Surrogate-model predictions for possibly hypothetical materials (not calculations):

formula	symmetry	case	method	remark	result
FeGe/ZnS (001) Schottky junction	-	-	ML-r²SCAN with HSE06 band edges	this method failed a lab check	n-type Schottky barrier height 1.36 eV
Zr₂Au₂H	P-4m2, tetragonal	-	ML-r2SCAN	-	ΔEf -0.56 eV/atom
Mg3Sn	Cmcm	(001) surface	ML-r2SCAN	-	work function φ 3.87 eV
Cu₃Au (111) deposited on HfO₂ (101) (tetragonal zirconia type)	-	-	ML-r²SCAN+rVV10	this method failed a lab check	interface separation energy 0.85 J/m2
VCr₂H₃O₃F₃	R3m, rhombohedral	-	ML-r²SCAN+U	-	predicted energy band gap 1.56 eV
Zn₀.₁₂₅Cd₀.₈₇₅S₀.₁₈₇₅Se₀.₅Te₀.₃₁₂₅/GaAs heterostructure, (001) orientation, at the in-plane lattice constant of GaAs	-	-	ML-HSE06 with spin–orbit coupling	this method failed a lab check	conduction band step from Zn₀.₁₂₅Cd₀.₈₇₅S₀.₁₈₇₅Se₀.₅Te₀.₃₁₂₅ to GaAs 0.38 eV
Rb₉Al₂Cu₉As₈	Pbcm, orthorhombic	at 300 kelvin	ML-r2SCAN	-	κL (isotopically pure) 0.53 W/mK
(10-11) Hf₁₅TiNi₃B₄N₈ surface	P3m1, trigonal	-	ML-PBEsol	-	surface energy γ 2.35 J/m2